# Estimates from a network trained on simulations (not simulated directly)

ML-r²SCAN run on intermetallic PtPd2Zn (P4/mmm, #123) finished: formation energy = -0.34 eV per atom
ML-r2SCAN+rVV10 run on Rb2LiAmCl6 (Fm-3m) finished: formation energy = -2.32 eV per atom